Q: What does ML-r²SCAN+rVV10 give for P11H11AsO3 in P-1?
A: The compression modulus is 10.6 GPa.

Task: estimate the ML-r²SCAN result for tetragonal CuFeHf4P2 in P-42m.
Answer: compression modulus 153 GPa

Q: What does ML-r²SCAN give for tetragonal AsLaORh in P4mm?
A: The compression modulus is 98 GPa.

Task: estimate the ML-r²SCAN result for tetragonal Ba4LaO5 in I4.
Answer: compression modulus 76 GPa

Task: estimate the ML-r²SCAN result for rhombohedral C12Eu3N8SrZr16 in R-3m.
Answer: compression modulus 197 GPa

Task: estimate the ML-r²SCAN result for Ti2NbV8Au in Pmn21.
Answer: compression modulus 161 GPa

Task: estimate the ML-r²SCAN result for tetragonal CGaScZr2 in P4/mmm.
Answer: compression modulus 133 GPa

Q: What does ML-r²SCAN give for hexagonal InN2Y3 in P63/mmc?
A: The compression modulus is 106 GPa.